Learned estimates of DFT results for possibly hypothetical materials.

monolayer SnO on NbN(100) by ML-r²SCAN+rVV10 with HSE06 band edges (remark: this method failed a lab check) -> Schottky barrier height for electrons 1.36 eV
RbIr<sub>4</sub>GaAl<sub>2</sub>Si (space group R3m, No. 160) by ML-r²SCAN+rVV10 -> E<sub>form</sub> -0.62 eV/atom
Nb3FeH4 (space group R3c) by ML-r2SCAN -> compression modulus 178 GPa
amorphous Si72Y28 oxynitride with 66% N by ML-r²SCAN+rVV10 (remark: a learned potential made the glass) -> formation energy per atom -1.94 eV/atom
potassium aluminum niobium oxide KAl<sub>5</sub>Nb<sub>4</sub>O<sub>18</sub> (space group Cm, No. 8) by ML-r²SCAN+rVV10 -> shear modulus 52 GPa
Ga<sub>17.8</sub>Ta<sub>9.8</sub>Ti<sub>8.7</sub>O<sub>54.2</sub>N<sub>9.6</sub> glass by an ML model of a learned potential -> ρ<sub>mass</sub> 5.36 g cm⁻³
NiPd3Sb8 (space group R-3) by ML-r2SCAN -> plasma frequency ω<sub>p</sub> 2.99 eV
FeV(PO<sub>4</sub>)<sub>2</sub>F<sub>2</sub> (space group P-1, No. 2), (101)-oriented surface, from the bulk band edges by ML-HSE06 -> VBM depth below vacuum 9.74 eV
LaNiO3 (space group R-3c), (01-12) surface by ML-r2SCAN -> surface energy σ 1.60 J m-2
ErWO<sub>4</sub>Br (space group P-1, No. 2) by ML-r2SCAN -> electron band mass 1.63 m_0
La3Y3Sc2Si4C2 (space group Pm) by ML-r2SCAN -> estimated energy band gap 0.00 eV
junction between In<sub>x</sub>Ga<sub>1−x</sub>P (x = 0.75) and In<sub>x</sub>Ga<sub>1−x</sub>P (x = 0.6875), (001) orientation, at the in-plane lattice constant of AlAs<sub>0.8125</sub>P<sub>0.1875</sub> by ML-HSE06 with spin–orbit coupling (remark: this method failed a lab check) -> barrier height for holes going from In<sub>0.75</sub>Ga<sub>0.25</sub>P to In<sub>0.6875</sub>Ga<sub>0.3125</sub>P 0.02 eV
Sr<sub>2</sub>Bi<sub>3</sub> intermetallic (space group Immm, No. 71) by ML-r2SCAN -> shear modulus 17.0 GPa
tantalum scandium zinc carbide Ta<sub>2</sub>ScZnC (space group Cmmm, No. 65) by ML-r2SCAN -> plasma frequency ω<sub>p</sub> 3.35 eV
potassium cobalt germanide KCo<sub>2</sub>Ge<sub>2</sub> (space group I4/mmm, No. 139), (110)-oriented surface by ML-r2SCAN -> E<sub>vac</sub> − E<sub>F</sub> 3.18 eV
C<sub>15</sub>H<sub>11</sub>IO<sub>2</sub>S (space group P-1, No. 2) by ML-r²SCAN+rVV10 -> m<sub>h</sub> 7.2 m_0
orthorhombic TbMnO<sub>3</sub>, (100)-oriented surface by ML-r2SCAN (remark: 4f levels left out) -> VBM depth below vacuum 4.68 eV
Fm-3m NdSb(100)/I-42d CuInSe<sub>2</sub>(110) interface by ML-r²SCAN+rVV10 (remark: this method failed a lab check) -> W<sub>sep</sub> 0.65 J m-2
indium molybdenum bromide InMo<sub>2</sub>Br<sub>5</sub> (space group I4/mcm, No. 140), V<sub>Br</sub> (q = 0), under bromine-rich conditions by ML-r²SCAN+rVV10 -> formation enthalpy 2.75 eV
CrSi on Si(110), with segregated H by ML-r2SCAN -> specific interface energy γ<sub>i</sub> 1.48 J m-2
BaCoRhO6 (space group P1) by ML-r2SCAN -> estimated energy band gap 0.19 eV
Ni<sub>2</sub>Sb<sub>4</sub>MoO<sub>15</sub> (space group P-1, No. 2) by ML-r²SCAN+U+rVV10 -> compression modulus 158 GPa
beryllium lutetium selenide BeLu<sub>2</sub>Se<sub>4</sub> (space group Pnma, No. 62) by ML-r2SCAN -> ε<sub>s</sub> 13.0
ordered Li<sub>2</sub>Te<sub>0.75</sub>S<sub>0.25</sub> (space group I4/mmm, No. 139), (101)-oriented surface by ML-RPBE -> CO adsorption energy (RPBE) -0.15 eV